Estimates, from a fitted model

# ML-estimated high-frequency relative permittivity; ML-estimated room-temperature thermal conductivity [W/(cm K)]; ML-estimated band gap [eV]; ML-estimated polycrystalline Young's modulus [GPa]
Mn₇BiS₁₂ [#1]: 10.0 0.0146 0.95 66
Al₀.₅₆Ga₀.₄₄N: 4.51 0.393 4.67 303
Pb₃MgNNbO₉: 4.79 0.0084 3.17 78
CsF3: 2.33 0.0074 3.65 15.2
YGeO3: 3.62 0.081 4.89 149
SrTi4Mn3O12: 5.8 0.0243 2.14 236
Pb₀.₉₇Sr₀.₀₃Se: 22.4 0.0155 0.27 67
CaCu₃Sn₄O₁₂: 4.61 0.0439 2.36 233
Sc₅I₈: 6.4 0.0109 0.80 36.6
Cs4Be3O5: 2.87 0.0144 4.42 43.7
In₂NiSe₄: 8.5 0.0241 0.97 44.6
Cu₂Se₃O₈ [#12]: 3.90 0.0256 2.91 53
V4Se10 [P-1]: 12.3 0.0159 0.37 52
Al4MgMnS8: 5.1 0.0207 3.37 79
Ba16P5N19: 5.5 0.0175 1.44 69
ZnF: 3.52 0.056 3.18 57
trirubidium heptaphosphide (Rb₃P₇) [#14]: 4.86 0.0115 2.25 17.2
Al0.22Ga0.78N: 4.84 0.333 3.86 286
BaBi₂O₄: 4.74 0.0163 3.00 46.0
BaCu₃Ge₄O₁₂ [#204]: 4.17 0.0407 2.41 208
Gd₂InAsP₂: 12.0 0.0216 0.76 93
Al₀.₂₈In₀.₀₄Ga₀.₆₈O₀.₂N₀.₈ [#186]: 4.52 0.104 3.61 241
Sr₂Cu(BrSe)₂: 5.3 0.0097 1.37 41.8
BaFe2F8: 2.53 0.0207 3.60 65
Pb₁.₈₃Mg₀.₃₇Nb₁.₆₃O₆.₃₉: 5.7 0.0107 3.55 108
H0.46F0.04PTe2: 11.6 0.0115 1.41 22.6
CsS₀.₇O₁.₁₇: 2.90 0.0083 4.07 24.9
Pt₀.₉₇Se₀.₂S₁.₈: 15.1 0.270 0.87 86
Ba₂Co₇F₁₈: 2.26 0.0183 4.72 79
KYOs₃O₈: 8.3 0.0358 0.25 184
Si0.53P0.47: 9.0 0.288 1.94 62
Y₄MnSe₇: 7.5 0.0136 1.68 72